All values below are estimates from a machine-learned model of what the named method would give, not calculations or measurements. Some random noise has been added.

ML-estimated r2SCAN puts the segregation energy (energy change on moving the dopant from inside the semiconductor to its most stable interface site) for an extra Ta atom between lattice sites at the Si(110) face beneath a layer of HfOs (remark: an idealized interface) at -2.67 eV.
For a system consisting of the W(110)/N-ended tungsten carbide-type TaN(10-12) boundary decorated with 2.3e14 S atoms per square centimetre (remark: this method has passed no lab check, and failed one on pairs that react), the ML-estimated r2SCAN+rVV10 work of adhesion (energy per area to part the interface into relaxed surfaces, leaving the impurity where the energy is lower) is 2.53 J/m2.
We consider the nearest-neighbour pair of the C_i defect and the La_Si substitutional defect in silicon (remark: all defects neutral), for which the ML-estimated HSE06 binding energy is about 2.0 eV.
With ML-estimated HSE06, the binding energy (neutral pair relative to its separate neutral parts, positive if bound) for a pair of adjacent defects in ZnTe (F-43m) comprising an extra Fe atom between lattice sites and one B atom in place of a host Zn atom is 2.2 eV.
In ML-estimated HSE06, the neutral-pair binding energy associated with the 1NN complex of the Pd_i defect with Co occupying one Ge site in Ge is about 1.4 eV.
The entry for the Pt_Si substitutional defect and a single W interstitial on neighbouring sites in SiGe, ordered as zinc blende (the real alloy is random) (remark: all defects neutral) records the ML-estimated HSE06 binding energy as 1.73 eV.
For the capture energy (drop in energy on adding one neutral interstitial to the neutral cluster) for the N interstitial held at the vacancy-dopant cluster In4V in Si (Fd-3m), the ML-estimated HSE06 value is about 2.0 eV.
Density functional theory with ML-estimated r2SCAN+rVV10 puts the interfacial work of separation for NiAl(110)/MgF2(110) (rutile structure) with Cr at a coverage of 2/3 ML between film and substrate (remark: this method failed a lab check: a work of adhesion's change between two substrates) at 0.9 J/m².
For the incremental binding energy (separate cluster and interstitial minus the combined complex, all neutral) for Cu at an interstitial site attached to a vacancy whose nearest neighbours include two Al in germanium, the ML-estimated HSE06 value is about 2.7 eV.
Estimated bulk-to-interface segregation energy for interstitial Zr sitting between the LaGe film and the Ge(001) surface (remark: an idealized interface) (ML-estimated r2SCAN): about -2.37 eV.
As for the O_Si substitutional defect directly beside substitutional Zn on the Si site in SiGe, the pair binding strength (energy by which the neutral pair lies below its separate neutral constituents) with ML-estimated HSE06 comes out at 1.59 eV.
If ML-estimated r2SCAN is used for a single P atom replacing Si at the interface of Si(111) with an overlayer of IrGe (remark: an idealized interface), the resulting interface segregation energy is -0.5 eV.
The stepwise interstitial binding energy obtained with ML-estimated HSE06 for the Be4V complex in Si with the Ag_i defect attached (remark: all defects neutral) is 3.1 eV.
[ML-estimated HSE06] The defect binding energy (pair and separate parts all uncharged, positive means bound) for an extra Na atom between lattice sites as a nearest neighbour of In occupying one Ge site in SiGe, ordered as zinc blende (the real alloy is random) is 2.1 eV.
